These calculated values have been blurred a little, so none is exact

The S_N-V_N pair in WC-type TaN was studied in approximate r2SCAN, where its migration barrier (within the (0 0 1) plane) equals 5.38 eV.
Within approximate HSE06, Fe on Ga's site next to N on O's site in β-Ga2O3 is found to have a ε(0/-1) measured down from the conduction band edge of 1.22 eV.
Within approximate HSE06, Ga on Si's site next to P on Si's site in α-quartz SiO2 in P3221 is found to have a neutral complex dissociation energy of 6.08 eV.
A Mg atom occupying a Zn site beside a Hf atom occupying an In site in crystalline InGaZnO4, with Ga and Zn ordered in rows was studied in approximate HSE06, where its binding energy of the pair in charge state +1 equals 0.29 eV.
Within approximate HSE06, a single Al atom replacing Zr immediately neighbouring Ga at a site normally held by Zr in baddeleyite (ZrO2) (remark: the host may rearrange around Al_Zr–Ga_Zr(+2); the host may rearrange around Al_Zr(+1); the host may rearrange around Ga_Zr(+1)) is found to have a fixed-charge binding energy (q = +2) of 1.64 eV.
One B atom in place of a host Si atom next to one Ga atom in place of a host Si atom in silicon was studied in approximate HSE06, where its binding energy (positive if they attract) (between neutral defects) equals 0.51 eV.
Within approximate r2SCAN, the interstitial Na atom carrying total charge +1 in SiC in F-43m (3C) is found to have a rate-limiting migration barrier (in all three dimensions) of 2.02 eV.
The 1NN complex of an interstitial H atom with the Ta-on-Hf substitution in HfZrO4 in Pc (an ordered alloy) was studied in approximate HSE06, where its distance of the -1/-2 level below the conduction band equals 0.1 eV.
Ti_Mg–V_Mg pair, q = 0 in MgO (rock-salt) was studied in approximate r2SCAN, where its diffusion barrier (in all three dimensions) equals 3.01 eV.
Within approximate HSE06, a nearest-neighbor pair of N in place of one O atom and Mg at an Al site in θ-Al2O3 is found to have a binding energy (positive if they attract) (Mg_Al(-1) + N_O(+2) → Mg_Al–N_O(+1)) of 1.31 eV.
Cu_i [+2] in HfSiO4 (zircon-type, unpaired electrons: 1) was studied in approximate r2SCAN, where its activation energy for migration (along [0 0 1]) equals 0.18 eV.
The C-on-N substitution and P at a site normally held by Si on neighbouring sites in Si2N2O in Cmc21 was studied in approximate HSE06, where its pair binding energy (C_N(-1) + P_Si(-1) → C_N–P_Si(-2)) equals -0.06 eV.
Within approximate HSE06, the Y-on-Ge substitution and Al substituting for Ge on neighbouring sites in hexagonal GeO2 (remark: Al_Ge–Y_Ge can rearrange into a lower defect; Y_Ge can rearrange into a lower defect) is found to have a fixed-charge binding energy (q = -2) of -0.7 eV.
Within approximate HSE06, a vacancy of Si next to interstitial O in β-Si3N4 (remark: the host may rearrange around v_Si–O_i(-6); v_Si–O_i(-6) may not be converged; v_Si–O_i can rearrange into a lower defect; v_Si(-4) may not be converged; v_Si can rearrange into a lower defect; the host may rearrange around O_i(-2)) is found to have a binding energy for v_Si(-4) + O_i(-2) → v_Si–O_i(-6) of -1.92 eV.
N at a site normally held by O adjacent to Lu at a site normally held by Hf in baddeleyite-type HfO2 was studied in approximate HSE06 (remark: the host may rearrange around Lu_Hf–N_O(+4); the host may rearrange around Lu_Hf–N_O(+3)), where its +4/+3 thermodynamic level (from VBM) equals 0.97 eV.
Within approximate HSE06, a H atom at an interstitial site in wurtzite AlN is found to have a +1/-1 level relative to the VBM of 3.1 eV.
Interstitial Co [+2] in ZnO in P63mc (wurtzite, unpaired electrons: 3) was studied in approximate r2SCAN, where its kinetic barrier to long-range diffusion (within the (0 0 1) plane) equals 0.68 eV.
Within approximate HSE06, a Mg_Sc substitution next to a N atom occupying an O site in bixbyite Sc2O3 is found to have a ε(+2/+1) referenced to the valence band edge of 2.82 eV.